# Machine-learning estimates for materials that may not exist

With ML-r2SCAN meta-GGA, we obtain for amorphous Si–Y–B–O (27.9 at.% Si, 4.5 at.% Y, 2.1 at.% B and 65.6 at.% O) (remark: a learned potential made the glass) a low-frequency dielectric constant of 5.1.
With ML-r2SCAN meta-GGA, we obtain for YAuIr2Mo (space group No. 123) a plasma frequency ωp of 4.5 eV.
Calculations on RbAgScCl5(100) surface (space group No. 15) with ML-r²SCAN+rVV10 yield a surface energy σ of 0.2 J/m^2.
With ML-r2SCAN meta-GGA, we obtain for the NbNi/amorphous SiO2 interface (remark: a learned potential made the glass) an unrelaxed W_sep of 1.4 J/m^2.